Machine-learning estimates for possibly hypothetical materials

With ML-r²SCAN+rVV10 with HSE06 band edges, we obtain for an orthorhombic Cu$_2$SnTe$_3$ (101) contact on rhombohedral ZnPtF$_6$ (01-12) (remark: this method failed a lab check) an electron barrier of 0.75 eV.
Calculations on Fd-3m LiGa(110) on P-3m1 BaMg2Sb2(0001) with ML-r²SCAN+rVV10 with HSE06 band edges (remark: this method failed a lab check) yield an electron barrier of 0.46 eV.
With ML-r²SCAN+rVV10 with HSE06 band edges, we obtain for I4/mmm MoSi2(101) on Pm-3m Ca3BiN(100), fit 2 (remark: this method failed a lab check) an electron barrier of 0.88 eV.
Calculations on an orthorhombic YSi (010) contact on orthorhombic Te$_2$SO$_7$ (010) with ML-r²SCAN+rVV10 with HSE06 band edges (remark: this method failed a lab check) yield an electron barrier of 1.95 eV.